Approximate values from a learned model (not first-principles results).

## Ba3ZnPa2O9 (space group P-3m1)
ML-r2SCAN + spin-orbit coupling results
magnitude of the conduction-band spin splitting: 0.0 meV

## calcium tantalum oxide Ca<sub>3</sub>Ta<sub>2</sub>O<sub>8</sub> (space group C2/m)
ML-r2SCAN + spin-orbit coupling results
magnitude of the conduction-band spin splitting: 0.0 meV

## Bi<sub>2</sub>O<sub>6</sub>Te (space group P6<sub>3</sub>/mcm)
ML-r2SCAN + spin-orbit coupling results
magnitude of the conduction-band spin splitting: 0.0 meV

## AgO<sub>6</sub>SbW (space group Ima2)
ML-r2SCAN + spin-orbit coupling results
magnitude of the conduction-band spin splitting: 34.5 meV

## KH<sub>7</sub>C<sub>4</sub>O<sub>6</sub> (space group Cc)
ML-r2SCAN + spin-orbit coupling results
magnitude of the conduction-band spin splitting: 0.0 meV

## potassium indium antimonide K<sub>3</sub>InSb<sub>2</sub> (space group Ibam)
ML-r2SCAN + spin-orbit coupling results
magnitude of the conduction-band spin splitting: 0.0 meV

## barium strontium bromide Ba<sub>4</sub>SrBr<sub>10</sub> (space group I4/m)
ML-r2SCAN + spin-orbit coupling results
magnitude of the conduction-band spin splitting: 0.0 meV

## InNbO<sub>8</sub>P<sub>2</sub> (space group C2/m)
ML-r2SCAN + spin-orbit coupling results
magnitude of the conduction-band spin splitting: 0.0 meV

## yttrium molybdenum fluoride YMoF<sub>6</sub> (space group R-3)
ML-r2SCAN + spin-orbit coupling results
magnitude of the conduction-band spin splitting: 0.0 meV

## C<sub>14</sub>H<sub>16</sub>O<sub>4</sub>Se (space group C2/c)
ML-r2SCAN + spin-orbit coupling results
magnitude of the conduction-band spin splitting: 0.0 meV

## Cd<sub>2</sub>GeP<sub>4</sub>Si (space group I-4)
ML-r2SCAN + spin-orbit coupling results
magnitude of the conduction-band spin splitting: 0.1 meV

## Ca-Sn compound Ca<sub>2</sub>Sn (space group Fm-3m)
ML-r2SCAN + spin-orbit coupling results
magnitude of the conduction-band spin splitting: 0.0 meV

## strontium magnesium hydride Sr<sub>2</sub>MgH<sub>5</sub> (space group I4mm)
ML-r2SCAN + spin-orbit coupling results
magnitude of the conduction-band spin splitting: 0.1 meV

## BrIN<sub>2</sub>O<sub>8</sub>Y<sub>8</sub> (space group P-3m1)
ML-r2SCAN + spin-orbit coupling results
magnitude of the conduction-band spin splitting: 0.0 meV

## bismuth cadmium yttrium oxide BiCd<sub>3</sub>YO<sub>6</sub> (space group P1)
ML-r2SCAN + spin-orbit coupling results
magnitude of the conduction-band spin splitting: 10.7 meV

## Ca(OSeN)F (space group Pnma)
ML-r2SCAN + spin-orbit coupling results
magnitude of the conduction-band spin splitting: 0.0 meV